# Learned estimates of DFT results for possibly hypothetical materials (not first-principles results)

Crystal	Functional	Remark	Conduction-edge offset (insulator relative to the semiconductor) [eV]
amorphous Si0.9Sm0.1O1.19N0.51 on monolayer WSe2	ML-r2SCAN with hybrid band edges	a learned potential made the glass; this method failed a lab check; 4f levels left out	1.83
4H-SiC–a-Al0.8Ca0.2O1.4 interface	ML-r2SCAN with hybrid band edges	a learned potential made the glass; this method failed a lab check	0.87
4H-SiC–a-Tm0.7Sr0.3O1.35 interface	ML-r2SCAN with hybrid band edges	a learned potential made the glass; this method failed a lab check; 4f levels left out	-0.19
GaN–a-Si0.6Dy0.4O1.8 interface	ML-r2SCAN with hybrid band edges	a learned potential made the glass; this method failed a lab check; 4f levels left out	3.05
InGaAs2–a-AlScO3 interface	ML-r2SCAN with hybrid band edges	a learned potential made the glass; this method failed a lab check	3.06
4H-SiC–a-AlGaO3 interface	ML-r2SCAN with hybrid band edges	a learned potential made the glass; this method failed a lab check	-0.23
4H-SiC–a-Sc0.8Ti0.2O1.6 interface	ML-r2SCAN with hybrid band edges	a learned potential made the glass; this method failed a lab check	0.18
InGaP2–a-GeO2 interface	ML-r2SCAN with hybrid band edges	a learned potential made the glass; this method failed a lab check	0.99
4H-SiC–a-Nb0.9Hf0.1O2.1N0.23 interface	ML-r2SCAN with hybrid band edges	a learned potential made the glass; this method failed a lab check	-0.38
GaN–a-Ge0.6Mg0.4O1.37N0.15 interface	ML-r2SCAN with hybrid band edges	a learned potential made the glass; this method failed a lab check	1.03
amorphous Al0.7Zr0.3O1.65 on monolayer WS2	ML-r2SCAN with hybrid band edges	a learned potential made the glass; this method failed a lab check	1.81
WS2 monolayer–a-Ho0.5Y0.5O1.09N0.27 interface	ML-r2SCAN with hybrid band edges	a learned potential made the glass; this method failed a lab check; 4f levels left out	2.64